This document contains no calculations or measurements, only machine-learned estimates of what each named method would give. Some random noise has been added.

For a monovacancy with three C and one As substituted in its first shell in diamond-cubic Ge (Fd-3m), the ML-estimated HSE total binding energy (fully separated minus clustered, neutral charge states throughout) is about 2.2 eV.
According to ML-estimated HSE, the attachment energy (one extra neutral interstitial joining a neutral cluster, positive if bound) for H at an interstitial site added to a cluster of two N substituted next to a vacancy in diamond cubic Si (Fd-3m) equals 2.5 eV.
Method: ML-estimated r²SCAN; property: segregation energy (dopant energy at the best interface site minus that inside the semiconductor); structure: substitutional Sn on the Si site at the buried interface of calcium digermanide-covered silicon(111) (remark: an idealized interface); value: -0.36 eV.
If you need the binding energy of the complex for neutral defects (positive means attraction) for the zirconium-sodium pair (Zr_{i}–Na_{i}) in Si-I, ML-estimated HSE gives about 1.0 eV.
The ML-estimated r2SCAN+rVV10 result for the work of separation of tungsten(110) on rhodium silicide (001) with 1.3e15 B atoms per square centimetre where the two meet (remark: this method has passed no lab check, and failed one on pairs that react) is 2.9 J/m².
If ML-estimated r²SCAN is used for Sn on the Si sublattice at the buried interface of Nb4N5-covered silicon(100) (remark: an idealized interface), the resulting interfacial segregation energy (energy at the preferred interface site, taking the semiconductor interior as zero) is -0.1 eV.
Result for the Zr_i–Sc_Ce complex in ceria (CeO2), ML-estimated HSE level, binding energy (positive if they attract) (between neutral defects): about 2.2 eV.
We consider the lanthanum/germanium(100) heterointerface hosting P substituting for Ge (remark: an idealized interface), for which the ML-estimated r²SCAN segregation energy (negative when the best interface site is more stable than a site inside the semiconductor) is about -2.79 eV.
For a system consisting of an overlayer of antimony(0001) on Sr-terminated strontium molybdate(IV) (001) with H at a dose of 2.4e14 cm^-2 at the buried interface (remark: this method has passed no lab check, and failed one on pairs that react), the ML-estimated r2SCAN+rVV10 interfacial work of separation (both surfaces relaxed, impurity retained by the one that binds it more strongly) is 0.8 J/m².
Using ML-estimated r²SCAN, we find that the solute segregation energy (energy with the dopant at its preferred interface site less that with it in the semiconductor) for an interface between Ni3Ge and germanium(100) containing Mg on a host lattice site (remark: an idealized interface) is about -2.33 eV.
For interstitial vanadium neighboring interstitial fluorine in B1 MgO, the ML-estimated HSE binding energy E$_{b}$ for neutral defects (positive = bound) is 5.57 eV.
With exchange and correlation described by ML-estimated r2SCAN+rVV10, the interfacial work of separation (both surfaces relaxed, impurity retained by the one that binds it more strongly) for a layer of vanadium(110) on a substrate of V-terminated SrVO3(001) with 1.4e15 C atoms per square centimetre sandwiched between them (remark: this method has passed no lab check, and failed one on pairs that react) is about 1.5 J/m².
As for the a-Sc0.9Al0.1O1.5/silicon(100) heterointerface hosting S on a host lattice site (remark: an idealized interface; a learned potential made the glass), the interface segregation energy with ML-estimated r²SCAN comes out at about -1.0 eV.
Note on Fe at an interstitial site at the plane of contact between chromium (bcc) and silicon(111) (remark: an idealized interface): best-site segregation energy with ML-estimated r²SCAN is -2.8 eV.
